# Neural-network predictions (not calculations)

compound, space group, system, method, formation energy [eV]
monoclinic Mg2SSe, "Cm, #8", "neutral sulfur vacancy (V_S), S-rich", ML-r2SCAN+rVV10, 4.7
rhombohedral CdAlPSe, "R3m, #160", "neutral selenium vacancy (V_Se), Se-rich", ML-r2SCAN, 2.5